CsCuHfS<sub>3</sub> (Pnma, #62) by ML-DFT (r2SCAN) → optical dielectric constant calculated with r2SCAN 6.14
AgGaSe<sub>2</sub> (silver gallium selenide) (I-42d, #122), antisite selenium on the gallium sublattice by ML-hybrid DFT (HSE06) (remark: further charges may be stable) → (0/-1) acceptor level above the valence band 0.80 eV
Y6MgAg5 (Pnma) by ML-DFT (r2SCAN) (remark: without LO-TO splitting) → highest phonon wavenumber at q = 0 (without LO–TO splitting) 191 cm-1
MgS0.625Te0.375/In0.5Al0.4375Ga0.0625As on InP(001) by ML-HSE06 + SOC (remark: this method failed a lab check) → hole barrier from MgS<sub>0.625</sub>Te<sub>0.375</sub> into In<sub>0.5</sub>Al<sub>0.4375</sub>Ga<sub>0.0625</sub>As -0.72 eV